{"formula": "a-Si-B-O-N (cation ratio Si:B = 89:11, N/(N+O) = 0.05)", "xc": "ML-r2SCAN+rVV10", "remark": "a learned potential made the glass", "mass per unit volume [g/cm3]": 2.21}